According to ML-HSE06 + SOC, In0.3125Ga0.6875As0.25Sb0.75/In0.3125Al0.6875As0.375Sb0.625 on InAs(001) (remark: this method failed a lab check) has an electron barrier from the first layer into the second of 0.62 eV.